Machine-learning estimates for real and hypothetical materials (not first-principles results).

formula & space group & case & method & remark & result \\
\hline
BaO$_9$PtSr & R-3m & neutral $\mathrm{V_{O}}$ defect, O-rich conditions & ML-r2SCAN+U & - & defect formation energy -0.1 eV \\
non-crystalline As$_{22}$Se$_{66}$S$_{12}$ (at.%) & - & - & ML-DFT (r2SCAN) & a learned potential made the glass & static dielectric constant 9 \\
FeOH & P21 & - & ML-DFT (r2SCAN) & - & hole mass 7 m_e \\
CaZn2O3 & Cmc21 & (310) surface, from the bulk band edges & ML-r2SCAN+U & - & ionization potential 5.2 eV \\
B$_2$HgO$_4$(100) & I-4 & - & ML-DFT (r2SCAN) & - & ionization potential 7.3 eV \\
Re$_3$Nb/a-HfO$_2$ gate stack & - & - & ML-DFT (r2SCAN) & a learned potential made the glass & unrelaxed work of separation 3.0 J/m² \\
amorphous B oxynitride with 26% N & - & - & ML-r2SCAN+rVV10 & a learned potential made the glass & Young's modulus 59 GPa \\
amorphous SiO$_2$/HfO$_2$ with a mixed-oxide dipole layer (75% Lu, 25% Mg) & - & - & ML-DFT (r2SCAN) & a learned potential made the glass; this method failed a lab check; the HfO2 is largely crystalline & threshold shift -0.26 V \\
SbScTe$_3$ & R3m & neutral $\mathrm{V_{Te}}$ defect, Te-rich conditions & ML-r2SCAN+rVV10 & - & defect formation energy 1.9 eV \\
non-crystalline (TiO$_2$)$_{0.663}$(HfO$_2$)$_{0.197}$(SrO)$_{0.104}$(Ta$_2$O$_5$)$_{0.036}$ & - & - & ML-r2SCAN+rVV10 & a learned potential made the glass & formation energy -3.4 eV/atom \\
NaRa$_2$Se$_4$Y & P2/m & - & ML-r2SCAN+rVV10 & - & estimated band gap 2.0 eV \\
NOTe$_2$Y$_3$(001) & Pnma & - & ML-DFT (r2SCAN) & - & surface energy 0.5 J/m² \\
R-3c IrF3(10-11) on P63mc AlN(0001)A & - & - & ML-r2SCAN+rVV10 & this method failed a lab check & work of separation 3.9 J/m² \\
Cu$_{12}$Rh$_4$Si(10-17) & R3m & - & ML-DFT (r2SCAN) & - & work function 4.8 eV \\
amorphous La70Y22Al8 oxide & - & - & an ML model of a learned potential & - & density 5.5 g/cm³ \\
MoPd$_3$(101) & P4/mmm & - & ML-DFT (r2SCAN) & - & work function 4.8 eV \\
amorphous Si76Al12Hf9Sc3 oxide & - & - & ML-r2SCAN+rVV10 & a learned potential made the glass & formation energy -3.1 eV/atom \\
MnP$_5$Si$_3$ & P1 & - & ML-r2SCANh & - & static permittivity 20 \\
BiF$_{18}$GaRh$_2$Sc$_2$ & P1 & - & ML-r2SCAN+U & - & hole mass 21 m_e \\
In$_{0.625}$Al$_{0.125}$Ga$_{0.25}$P/InP on In$_{0.75}$Al$_{0.25}$As(001) & - & - & ML-HSE06 + spin-orbit coupling & this method failed a lab check & hole barrier from the first layer into the second 0.1 eV \\
CuPd(110) bonded to LaScO$_3$(001) (orthorhombic perovskite structure) & - & - & ML-r2SCAN+rVV10 & this method failed a lab check & work of separation 1.4 J/m² \\
germanium diarsenide & P2$_1$/c & - & ML-G0W0 with spin-orbit coupling & - & estimated band gap 1.3 eV \\
a-Sn$_{0.7}$Ta$_{0.3}$O$_{2.15}$/4H-SiC & - & - & ML-r2SCAN with hybrid band edges & a learned potential made the glass; this method failed a lab check & electron barrier -1.1 eV \\
CoGe$_2$MgO$_6$ & P2$_1$/c & - & ML-hybrid DFT (HSE06) & - & estimated band gap 3.5 eV \\
Mo(110) on ZrO2(001) (tetragonal zirconia structure) & - & - & ML-r2SCAN+rVV10 & this method failed a lab check & work of separation 2.2 J/m² \\
GeSe$_3$ & Pnma & - & ML-DFT (r2SCAN) & - & estimated band gap 0.7 eV \\
CaHO$_2$Rh & P6$_3$ & - & ML-hybrid DFT (HSE06) & - & electronic permittivity 5.4 \\
non-crystalline (GeO$_2$)$_{0.484}$(SiO$_2$)$_{0.441}$(Sc$_2$O$_3$)$_{0.075}$ & - & - & ML-DFT (r2SCAN) & a learned potential made the glass & estimated gap with tail states 4.1 eV \\
Y2InSiAgAu5 & P4/mmm & (310) surface & ML-DFT (r2SCAN) & - & surface energy 0.9 J/m² \\
Ti3Ru on amorphous HfSiO4 & - & - & ML-DFT (r2SCAN) & a learned potential made the glass & unrelaxed work of separation 2.9 J/m² \\
orthorhombic LaYO$_3$(001) contacted by fcc Pt(111) & - & - & ML-r2SCAN+rVV10 with HSE06 band edges & this method failed a lab check & electron barrier 3.9 eV \\
BiCd$_2$Co$_6$Mg$_3$Sc$_6$ & P3m1 & - & ML-DFT (r2SCAN) & - & plasma frequency 2.1 eV \\